Estimates for ideal, clean interfaces

Pm-3m ScPt3(110) on I4/mmm TiAl3(001)
functional: surrogate r2SCAN+rVV10
ideal work of separation (W<sub>sep</sub>): 5.1 J m⁻²